Machine-learning estimates, not calculations

Task: estimate the estimated r2SCAN+rVV10 result for C2/m Hf2Te(001) on Fm-3m YB12(100).
Answer: work of interfacial separation 1.79 J/m2

Q: What does estimated r2SCAN+rVV10 give for a hexagonal Ta3AlC2(0001)/orthorhombic AlGaN2(010) [wurtzite (10-10)] stack (remark: this method failed a lab check: work of separation)?
A: The work of interfacial separation is 4.02 J/m2.

Q: What does estimated r2SCAN+rVV10 give for a tetragonal WSi2(101)/hexagonal NbN(10-10) stack?
A: The work of interfacial separation is 2.46 J/m2.

Task: estimate the estimated r2SCAN+rVV10 result for the Zr(0001)/Fe2P-type Pd2Si(11−21) interface (remark: this method has passed no lab check, and failed one on pairs that react).
Answer: work of separation (WoS) 3.86 J/m2

Q: What does estimated r2SCAN+rVV10 give for Pnma IrSi(011) on Fm-3m LiH(100) (remark: this method failed a lab check: work of separation)?
A: The work of interfacial separation is 1.09 J/m2.

Q: What does estimated r2SCAN+rVV10 give for an orthorhombic FeAl6(100)/B1 NaI(110) stack (remark: this method failed a lab check: work of separation)?
A: The work of interfacial separation is 0.47 J/m2.

Task: estimate the estimated r2SCAN+rVV10 result for an orthorhombic NiSi(001)/tetragonal Sn(101) stack.
Answer: work of interfacial separation 1.74 J/m2

Task: estimate the estimated r2SCAN+rVV10 result for P63/mmc Ti(0001) on Fm-3m Mg2Si(110) (remark: this method failed a lab check: work of separation).
Answer: work of interfacial separation 2.61 J/m2

Q: What does estimated r2SCAN+rVV10 give for the RuAl(110)/Al-ended 312 MAX-type Ti3AlC2(0001) interface (remark: this method has passed no lab check, and failed one on pairs that react)?
A: The work of separation (WoS) is 4.07 J/m2.

Q: What does estimated r2SCAN+rVV10 give for I4/mcm BaTe2(112) on Fd-3m ZnAl2S4(110)?
A: The work of interfacial separation is 0.55 J/m2.

Task: estimate the estimated r2SCAN+rVV10 result for a trigonal BaMg2As2(0001)/antiperovskite Na3OCl(100) stack.
Answer: work of interfacial separation 1.2 J/m2

Task: estimate the estimated r2SCAN+rVV10 result for a C40 TaGe2(10-11)/orthorhombic AlGaN2(100) [wurtzite (11-20)] stack (remark: this method failed a lab check: work of separation).
Answer: work of interfacial separation 2.22 J/m2